| compound | space group | method | hole eff. mass [m₀] |
|---|---|---|---|
| BiHf2IrPtSn | Pmm2, orthorhombic | ML-r2SCAN+rVV10 | 0.53 |
| CaGa2Se4 | I422 | ML-r2SCAN+rVV10 | 0.71 |
| C18H14BrN | P1, triclinic | ML-r2SCAN+rVV10 | 8.2 |
| Hg4Ni8O24SeTe3 | P-1, triclinic | ML-r2SCAN+U | 6.6 |